Neural-network predictions

When EuMnO3 (europium manganite) in Pnma is calculated with ML-r2SCAN+U, the reflectivity for light of wavelength 633 nm is 16.1 %.
When Y4BN2Bi in P-6m2 is calculated with ML-DFT (r2SCAN), the reflectivity for light of wavelength 633 nm is 47.5 %.